Values estimated by a neural network for known or invented materials (not calculations):

We ran ML-r2SCAN meta-GGA on V9Cu2NiRu12 (P4/mmm) and found that its volume is 13.1 Å³ per atom. We ran ML-r2SCAN meta-GGA on Pd2CoAl3 (P-3m1) and found that its longitudinal sound speed is 6.06 km/s. When amorphous Hf₀.₄₉Zr₀.₃₁Ti₀.₂O₂ is calculated with ML-r2SCAN+rVV10 (remark: a learned potential made the glass), the mean coordination of the cations is 6.34. We ran ML-r2SCAN+rVV10 on amorphous As₃₅Ge₂₄Te₄₁ (remark: a learned potential made the glass) and found that its mean bond length is 2.586 Å. We ran ML-r2SCAN+SOC on HfOBr2 (P4/mmm) and found that its valence spin splitting coefficient α is 0.0000 eV Å. We ran ML-r2SCAN meta-GGA on Ru₄CaGa₅ (#123) and found that its hydrostatic bulk modulus is 122 GPa. When SrNb₈VS₁₂ (#3) is calculated with ML-r2SCAN meta-GGA, the cohesive energy is 5.61 eV/atom. We ran ML-r2SCAN meta-GGA on Sr₂IrAs₂ (#139) and found that its interband ε2 (0.5 eV) is 13.9. We ran ML-r2SCAN meta-GGA on Zr₂V₂TeC₂Se (#86) and found that its highest plasma frequency is 2.64 eV. When Al_Zn in Zn₂Si₂SbAs₃ (#5) (in the growth that favours it most) is calculated with ML-r2SCAN with HSE06 band edges (remark: further charges may be stable), the formation energy with Fermi level at valence band top (charge -1) is 3.03 eV. We ran ML-r2SCAN+U on BaSr2TiMnF11 (P1) and found that its vibrational free energy (200 K) is 25.0 meV/atom. We ran ML-r2SCAN meta-GGA on Ba₃La₃Ga₈Pd₈ (#71) and found that its wavelength (dip in reflectance) is 432 nm. When Li₂₄Ta₈S₇O₂₁ (#6) is calculated with ML-r2SCAN+SOC, the r2SCAN gap with the coupling is 0.66 eV. When Ag₂CuMoO₄ (#10) is calculated with ML-r2SCAN+U, the universal anisotropy index is 7.5. We ran ML-r2SCAN meta-GGA on Ta₁₂CrIn₂Sn₂Pt₂ (#139) and found that its magnetisation is 0.008 T. When La₂MnAu₃Ge₄ (#115) is calculated with ML-r2SCAN meta-GGA, the resistivity times mean free path is 24.8 ×10⁻¹⁶ Ω m².